Estimates from a network trained on simulations for materials that may not exist (not calculations).

Crystal & Space group & Method & Result \\
\hline
Sr3TaNbO7 & Cmc21, #36 & ML-r2SCAN & hydrostatic bulk modulus 137 GPa \\
Ti3VRu2 & P4/mmm, #123 & ML-r2SCAN & transverse sound speed 3.62 km/s \\